Estimated by a model fitted to DFT

Crystal; Functional; Remark; Work of separation [J/m²]
Nb3B4 (001) [Immm] grown on Ra (100) [Im-3m]; ML-r2SCAN+rVV10; -; 1.1
Lu (10-10) [P63/mmc] grown on ZrNi3 (0001) [P63/mmc]; ML-r2SCAN+rVV10; -; 3.7
MnPt (001) [P4/mmm] grown on YSi2 (001) [I41/amd]; ML-r2SCAN+rVV10; -; 4.2
Sr (10-10) [P63/mmc] grown on WS2 (0001) [P63/mmc]; ML-r2SCAN+rVV10; this method failed a lab check: work of separation; 1